Estimated by a model fitted to DFT

I4/mcm Co2B(101) on Pmmn Cu3Ge(001); ML-r²SCAN+rVV10; interfacial work of separation 3.2 J/m^2
tetragonal CrO2(100) on a hexagonal CaAgAs(10-10) substrate; ML-r²SCAN+rVV10 (remark: this method failed a lab check: work of separation); interfacial work of separation 1.7 J/m^2
tetragonal MoO2(100) on a hexagonal BaAg5(10-10) substrate; ML-r²SCAN+rVV10; interfacial work of separation 1.6 J/m^2
rock-salt ThSe(100) on a cubic SrTe(100) substrate; ML-r²SCAN+rVV10 (remark: this method failed a lab check: work of separation); interfacial work of separation 0.4 J/m^2
rhombohedral MgAl2Se4(0001) on a monoclinic Gd3BiO3(20-1) substrate; ML-r²SCAN+rVV10; interfacial work of separation 0.7 J/m^2
NaTl-type LiGa(111) on a hexagonal V2AlC(0001) substrate; ML-r²SCAN+rVV10; interfacial work of separation 2.9 J/m^2
monoclinic AlNbO4(20-1) on a trigonal Sm2O2S(01-11) substrate; ML-r²SCAN+rVV10; interfacial work of separation 1.1 J/m^2
cubic MgAg(100) on a ZrSi2-type HfGe2(010) substrate; ML-r²SCAN+rVV10; interfacial work of separation 2 J/m^2
P63/mmc C(0001) on P63/mmc Re(10-10); ML-r²SCAN+rVV10; interfacial work of separation 0.8 J/m^2
tetragonal WSi2(001) on an orthorhombic NaAlF4(010) substrate; ML-r²SCAN+rVV10 (remark: this method failed a lab check: work of separation); interfacial work of separation 0.2 J/m^2
Fm-3m LaS(100) on P21/m Pt6Si5(001); ML-r²SCAN+rVV10; interfacial work of separation 2.1 J/m^2
hexagonal YCu5(0001) on a cubic HfPdSn(110) substrate; ML-r²SCAN+rVV10 (remark: this method failed a lab check: work of separation); interfacial work of separation 3.1 J/m^2
trigonal CaMg2Sb2(10-11) on a cubic Na2S(110) substrate; ML-r²SCAN+rVV10; interfacial work of separation 0.6 J/m^2
Mg(0001) on ScPO4(100) (zircon structure); ML-r²SCAN+rVV10 (remark: this method failed a lab check: a work of adhesion's change between two substrates); interfacial work of separation 0.6 J/m^2
cubic TaIr3(110) on a tetragonal V3B2(100) substrate; ML-r²SCAN+rVV10; interfacial work of separation 6 J/m^2
Pnma Sr2Ge(010) on P-3m1 HfS2(0001); ML-r²SCAN+rVV10; interfacial work of separation 1.1 J/m^2
tetragonal Hf2Ge(211) on a B20 PdGa(110) substrate; ML-r²SCAN+rVV10; interfacial work of separation 2.9 J/m^2
rhombohedral ZnGeO3(0001) on a rhombohedral IrF3(0001) substrate; ML-r²SCAN+rVV10; interfacial work of separation 2.2 J/m^2
tetragonal NbPd3(001) on a NaCl-type ThGe(100) substrate; ML-r²SCAN+rVV10; interfacial work of separation 3 J/m^2
cubic HfB12(111) on a cubic HoTl(111) substrate; ML-r²SCAN+rVV10; interfacial work of separation 3.8 J/m^2
fcc Cu(110) on a CsCl-type TmTl(110) substrate; ML-r²SCAN+rVV10; interfacial work of separation 2.8 J/m^2
hexagonal Cr2AlC(0001) on a cubic CdF2(111) substrate; ML-r²SCAN+rVV10 (remark: this method failed a lab check: work of separation); interfacial work of separation 2.1 J/m^2
rhombohedral Ga2O3(10-11) on a monoclinic TiS3(10-1) substrate; ML-r²SCAN+rVV10; interfacial work of separation 0.6 J/m^2
cubic TiIr3(110) on a tetragonal CuGaSe2(110) substrate; ML-r²SCAN+rVV10 (remark: this method failed a lab check: work of separation); interfacial work of separation 2.7 J/m^2
TaN(10-10) [P-62m] on a tetragonal BiOCl(001) substrate; ML-r²SCAN+rVV10 (remark: this method failed a lab check: work of separation); interfacial work of separation 0.9 J/m^2
fcc Pd(111) on an orthorhombic MoP2(010) substrate; ML-r²SCAN+rVV10; interfacial work of separation 3.1 J/m^2
orthorhombic ZrSi(001) on a monoclinic YTaO4(010) substrate; ML-r²SCAN+rVV10 (remark: this method failed a lab check: work of separation); interfacial work of separation 1.4 J/m^2
Fd-3m Ge(111) on R-3c AlF3(01-12); ML-r²SCAN+rVV10; interfacial work of separation 0.6 J/m^2
monoclinic Hf2Te(001) on a trigonal ZrS2(0001) substrate; ML-r²SCAN+rVV10 (remark: this method failed a lab check: work of separation); interfacial work of separation 0.8 J/m^2
Au(111) on NaTaO3(001) (orthorhombic perovskite structure); ML-r²SCAN+rVV10 (remark: this method failed a lab check: a work of adhesion's change between two substrates); interfacial work of separation 0.6 J/m^2
trigonal Ac2O3(01-11) on an α-GaGeTe(0001) substrate; ML-r²SCAN+rVV10; interfacial work of separation 0.6 J/m^2
R-3m RbLaS2(10-14) on P42/nmc ZrO2(100); ML-r²SCAN+rVV10; interfacial work of separation 0.7 J/m^2